A fitted model's guesses for known or invented materials.

Compound; Symmetry; Case; Functional; Remark; Result
TiAl(101) on ZnWO4(010) (wolframite structure); -; -; ML-r2SCAN+rVV10 with HSE06 band edges; -; electron Schottky barrier 0.4 eV
NbSiO(151) surface; Cmcm; -; ML-r²SCAN; -; workfunction 4.4 eV
CuCo2(SbO4)2; P-1; -; ML-r2SCAN+U and HSE06; -; high-frequency dielectric constant 4.1
TmTl(100)/tetragonal GeO2(110); -; -; ML-r2SCAN+rVV10; this method failed a lab check; separation work 4.1 J/m2
film of Ir(111) on TiC(001); -; -; ML-r2SCAN+rVV10; this method failed a lab check; ideal work of separation (W_sep) 3.6 J/m2
Ba3Ge4Te; Cc; -; ML-r2SCAN+rVV10; -; hole effective mass 1.2 m0
Mo2Tc2H3(110) surface; Pbam; -; ML-r²SCAN; -; workfunction 4.4 eV
GaAs/In0.125Al0.875As on InP(001); -; -; ML-HSE06 + SOC; this method failed a lab check; CBM of In0.125Al0.875As relative to GaAs 0.5 eV
Sr4Mg3In; P4/mmm; -; ML-r²SCAN; -; bulk modulus K 23 GPa
Sn6GeTe4; Cmcm; (021) surface; ML-r²SCAN; -; E_surf 0.3 J/m2
EuSc2H8; Cm; -; ML-r²SCAN; -; electron effective mass 1.3 m0
MgS/MgSe0.3125Te0.6875 on CdTe(001); -; -; ML-HSE06 + SOC; this method failed a lab check; VBM of MgS relative to MgSe0.3125Te0.6875 -1.0 eV